Surrogate-model predictions

| formula | method | remark | work of separation W_sep [J m-2] |
|---|---|---|---|
| Ta(111) on MgI₂(0001) | ML-predicted r²SCAN+rVV10 | this method failed a lab check: work of separation | 0.47 |
| SrHg(110) on SrCu₂O₂(100) | ML-predicted r²SCAN+rVV10 | this method failed a lab check: work of separation | 1.34 |